Estimates, from a fitted model

Columns: ML-estimated band-gap energy [eV]; ML-estimated enthalpy of formation [eV per atom]
InGaCuS3.25Se0.25 1.9, -0.75
Zn0.9Mg0.1Se 2.8, -0.92
K2IrO3 0.36, -1.37
EuNi2GeSe4 1.3, -0.84
orthorhombic RbEuGa4S8 [No. 70] 2.4, -1.26
FeH6C4S6 2.5, -0.05
ZnS0.1Se0.9 2.7, -0.88
Cd3As1.48P0.52 0.16, -0.16
tetragonal InAgSn0.99Si0.01Se4 [No. 82] 1.3, -0.45
Cd0.2In2.4Ag0.4Te3.3S0.7 0.9, -0.44
Cu0.6Eu0.4TiO3 1.9, -2.85
BaTa3Te7Ag9Se6 1.6, -0.48
Nd3W(BrO2)3 3.3, -2.96
GaFe4S8 0.47, -0.61
CdK2S4Sn 2.8, -1.03
Na2Nb4S4O19 3.5, -2.13
CsPb0.1Sn0.9I3 1.3, -1.03
K2Yb2Sb2Se9 1.0, -1.05
orthorhombic CdH2 [No. 62] 3.5, 0.17
Zn3WO6 3.4, -1.95
FeAl2 0.20, -0.30
Ca4P2S 1.9, -1.61
Mg4ZnSe5 3.7, -1.37
BaK2SiSe4 3.3, -1.48